Estimates, from a fitted model

Table. ML-estimated band-gap energy [eV].
SbRuS4 | 1.07
Rb2FeSn2Cl8 | 2.56
NaGeAsO4 | 4.45
Ge0.44RuSi0.56 (P213, #198) | 0.21
Ce0.85Nd0.15N | 0.97
LaY3S6 | 2.36
RbEuCl3 | 3.05
Ag3Sb6S10I | 1.62
Ba2Li2Sn3Se4S5 | 2.47
KBiTeO | 0.99
BaAl2S6Sn (P1, #1) | 3.06
Rb2ZnSn3S8 | 2.62
K2CdSnO4 | 3.34
FeAgW2O8 | 2.20
PrB0.8Al0.2As2O8 | 5.13
Nd2GeS2O10 | 5.86
Hg0.55Zn0.45Te | 0.59
Rb1.9Cs0.1H4HgO2Se2 | 2.31
CaBe2Si3N6 | 5.61
KZn2BCl2S3 | 4.94
Sr3AsN | 1.21
GaBiWO6 | 3.25
Y(AlS2)3 | 3.17
Sr3Gd2Cu2S2O5 | 3.01
LaSeCl | 2.59
Li3GaAs2 | 1.48
Zn0.1Mn0.9Ga2Se4 | 2.53
Eu3B(SO)3 | 1.79
NaS0.96V0.04 (P-62m, #189) | 1.96
Cs2ZnSeI8 | 1.65
Rb2Si(PS3)2 | 2.88
Gd0.02Y0.98O1.4H0.2 | 5.13